Machine-learning estimates, not calculations

| crystal | symmetry | case | method | remark | result |
|---|---|---|---|---|---|
| wurtzite gallium(III) nitride | - | pair made of a Ti dopant on a Ga site and an Ag dopant on a Ga site (Ti_{Ga}–Ag_{Ga}) | ML-estimated HSE06 hybrid DFT | - | binding energy E_b (Ag_{Ga} (q = -1) + Ti_{Ga} (q = +1) -> (Ag_{Ga}-Ti_{Ga}) (q = 0), positive means attraction) 0.75 eV |
| α-Al2O3 | R-3c | As on Al's site next to Ge on Al's site | ML-estimated HSE06 hybrid DFT | - | binding energy E_b (As_{Al} (q = 0) + Ge_{Al} (q = -1) -> (As_{Al}-Ge_{Al}) (q = -1), positive means attraction) 0.56 eV |
| 2H-aluminum nitride | - | pair made of a Ti dopant on an Al site and a Cl dopant on a N site (Ti_{Al}–Cl_{N}) | estimated HSE06 hybrid DFT | shallow levels aren't counted | (+/2+) level relative to the valence band maximum 3.51 eV |
| diamond cubic silicon | - | pair made of interstitial vanadium and a substitutional Al atom | ML-HSE06 hybrid DFT | shallow levels aren't counted | (0/+) level relative to the valence band maximum 0.88 eV |